Estimates from a network trained on simulations (not simulated directly).

According to ML-r2SCAN+rVV10, P4/nmm BaHI(001) on Pca21 ZrO2(110), fit 4 has a closest atomic contact across the interface of 2.9 angstrom.

At the ML-r²SCAN level, Bi3Zr2In3 [Pmmm, no. 47] shows an average imaginary part of the interband relative permittivity (800–2500 nm) of 42.

At the ML-r²SCAN level, Pt3Au2Mg4 [C2/m, no. 12] shows a Pugh ratio (K/G) of 2.8.

According to ML-r²SCAN, ZrPt5Sb [R3] has a Debye characteristic temperature of 226 K.

At the ML-r2SCAN shifted to the HSE06 gap level, rhombohedral pyrochlore La3Zn2Sb3O14 shows a Δn (long-wavelength limit) of 0.010.

At the ML-r2SCAN+rVV10 and r2SCAN level, Rb3AuO (rubidium auride oxide) [Pmn21, no. 31] shows a polaron binding energy for electrons of 61 meV.

At the ML-r2SCAN+U shifted to the HSE06 gap level, Bi6SO8 [Fm-3m, no. 225] shows a νd of 11.

According to ML-r²SCAN, BaMg2Ni9 [R-3m, no. 166] has a lattice vibrational free energy at 1000 K of -361 meV/atom.

According to ML-r²SCAN, Fr3Ta3TlRuO12 [P-1, no. 2] has a phonon zero-point energy EZP of 56 meV/atom.

According to ML-r²SCAN, Rb2MgH4 [Pnma] has a valence-band density-of-states effective mass of 6 m_e.

At the ML-r2SCAN+rVV10 shifted to the HSE06 gap level, Cs2KTc2Ge2Br11 [Imm2, no. 44] shows an energy at which direct absorption first reaches 1 per micrometre of 1.8 eV.

According to ML-r²SCAN, Tl3LiMg2F9 [P-3m1, no. 164] has a minimum plasma frequency of 1.2 eV.

At the ML-r²SCAN level, NNbInC [P-6m2] shows an imaginary dielectric function ε2 (interband only) at 5 eV of 11.

At the ML-HSE level, BaAlSb3 [Cc, no. 9] shows a predicted min. direct gap (incl. SOC) of 1.1 eV.

According to ML-r2SCAN+rVV10, Cu3OsBr8 [C222] has a largest spin magnetic moment in an atom-centered sphere of 0.8 μ_B.

According to ML-r2SCAN+U, ScCu2O4 [I41/a] has a total magnon bandwidth W_mag of 29 meV.

At the ML-r²SCAN level, Na2CrSn7O18 [Cmcm, no. 63] shows a cohesive energy including spin-orbit coupling of 4.5 eV per atom.

At the ML-r2SCAN+rVV10 shifted to the HSE06 gap level, Al(OH)Se [Cm] shows a Δn (long-wavelength limit) of 0.23.

According to ML-r2SCAN+rVV10, amorphous Ti0.6Al0.33Si0.07Ox (remark: a learned potential made the glass) has a mean cationic coordination number ⟨CN⟩ of 5.2.

According to ML-r²SCAN, Ba3CaGeN4 [P21/c, no. 14] has a calculated density of 5.5 g/cm3.

At the ML-r2SCAN+U level, Sr3U2Ga8Si3O24 [P-1, no. 2] shows a transverse acoustic velocity of 3.0 km s⁻¹.

According to ML-r²SCAN, Co47Cu16In [I4/mmm] has an atomization energy per atom of 4.4 eV per atom.

At the ML-r²SCAN level, AlNbO4 (aluminum niobate) [I41md, no. 109] shows a maximum longitudinal piezoelectric voltage coefficient g33* of 10 mV m/N.

According to ML-r²SCAN, NaTiVO5 [C2/c] (at 300 K) has a heat-capacity-weighted relative anharmonic linewidth (% of phonon frequency) of 6.8.

According to ML-r²SCAN, LaScO3 [C2] has a polaron effective mass mp* (holes) of 7 m_e.

At the ML-r2SCAN+rVV10 with HSE06 band edges level, interstitial H in InAl3Sb4 [P-43m] (in the growth that favours it most) (remark: further charges may be stable) shows a formation energy (charge +1, Fermi level at VBM) of 1.4 eV.

According to ML-r2SCAN with HSE06 band edges, a Cl self-interstitial (Cl_{i}) in Sr2SCl2 [I4/mmm, no. 139] (remark: further charges may be stable) has a (0/−) CTL below the CBM of 3.1 eV.

At the ML-r2SCAN with HSE06 band edges level, F incorporated on the Te sublattice (FTe) in Cu2ZnSiTe3S [Cm, no. 8] (defect formation energy minimized over growth conditions) (remark: further charges may be stable) shows a formation energy (charge -1, Fermi level at VBM) of 3.1 eV.

According to ML-r2SCANh, Cs3Li2MgPSeS [P4/nmm, no. 129] has a predicted electronic band gap Eg with SOC included of 2.2 eV.

According to ML-r²SCAN, FeVMo2S8 [Pmm2, no. 25] has a total magnon bandwidth W_mag of 233 meV.

According to ML-r²SCAN, Ca(BF4)2 (calcium tetrafluoroborate) [I213, no. 199] has an optical birefringence of 0.00.

According to ML-r2SCAN+U+rVV10, K2MnCl4 (potassium tetrachloromanganate(II)) [I4/mmm, no. 139] has a largest spin magnetic moment in an atom-centered sphere of 4.4 μ_B.